Values estimated by a neural network for known or invented materials (not simulated directly)

When V3Ga4BiAs5P (P-6m2, hexagonal) is calculated with ML-r²SCAN, the lowest of the three principal unscreened plasma energies is 0.96 eV.
We ran ML-r²SCAN on Sc6N5 (C2/m, monoclinic) and found that its lowest of the three principal unscreened plasma energies is 2.83 eV.
When CaMg2Ni (I41/acd, tetragonal) is calculated with ML-r²SCAN, the lowest of the three principal unscreened plasma energies is 3.58 eV.
When ScRuSn2 (Cmcm, orthorhombic) is calculated with ML-r²SCAN, the lowest of the three principal unscreened plasma energies is 2.54 eV.
We ran ML-r²SCAN on Ca2LaGe3IrPd2 (Pm-3m, cubic) and found that its lowest of the three principal unscreened plasma energies is 2.85 eV.
When CaTi6Zn11Si7Ni18 (I4mm, tetragonal) is calculated with ML-r²SCAN, the lowest of the three principal unscreened plasma energies is 1.57 eV.
We ran ML-r²SCAN on Ca3As9Ge2 (Immm, orthorhombic) and found that its lowest of the three principal unscreened plasma energies is 2.20 eV.
We ran ML-r²SCAN on Zn2Mo3Si4 (Cmce, orthorhombic) and found that its lowest of the three principal unscreened plasma energies is 1.87 eV.
When CaLaAl6 (P4/mmm) is calculated with ML-r²SCAN, the lowest of the three principal unscreened plasma energies is 4.46 eV.
We ran ML-r²SCAN+rVV10 on Nb2MoSe6 (C2/m) and found that its lowest of the three principal unscreened plasma energies is 0.89 eV.
We ran ML-r²SCAN on Cr2VP2 (P4/mbm, tetragonal) and found that its lowest of the three principal unscreened plasma energies is 1.86 eV.
We ran ML-r²SCAN on La3Ga11 (Immm) and found that its lowest of the three principal unscreened plasma energies is 3.44 eV.